Rough figures, taken from calculations and perturbed at random

Crystal	Case	Theory	Remark	Result
Y2O3	0 state of diffusing Ge interstitials, bixbyite	approximate HSE06	-	activation energy for migration (in all three dimensions) 1.01 eV
HfSiO4	diffusing Cl interstitials with charge +1, zircon-type	approximate r2SCAN	The lowest form's or the saddle's largest moves, in the smaller cell and then in HSE06, add up to over 0.8 Å, so HSE06's value is less sure	migration barrier (along [0 0 1]) 0.48 eV
4H-SiC	Cr_int in the +1 charge state, unpaired electrons: 1	approximate r2SCAN	If the spin changes on the way, to 3 unpaired electrons, the barrier in r2SCAN could be as low as 3.01 eV; If the spin changes on the way, to 3 unpaired electrons, the barrier in HSE06 could be as low as 3.01 eV; If the spin changes on the way, to 5 unpaired electrons, the barrier in r2SCAN in the smaller cell could be as low as 3.12 eV	activation energy for migration (within the (0 0 1) plane) 3.19 eV